{"compound": "1L phosphorene supported on 1T-TaSe2", "method": "ML-r2SCAN+rVV10 with HSE06 band edges", "remark": "this method failed a lab check", "Φ_Bn [eV]": 1.1}
{"compound": "A15 niobium", "system": "dilute limit of Zn doping", "method": "ML-DFT-r2SCAN", "solution energy relative to the elemental solute [eV]": -0.2}
{"compound": "amorphous In38Ga32Ti18Al12 oxide", "method": "ML-DFT-r2SCAN", "remark": "a learned potential made the glass", "static dielectric constant ε_0": 15}
{"compound": "glassy Bi0.57Nb0.43O1.93", "method": "ML-DFT-r2SCAN", "remark": "a learned potential made the glass", "static dielectric constant ε_0": 29}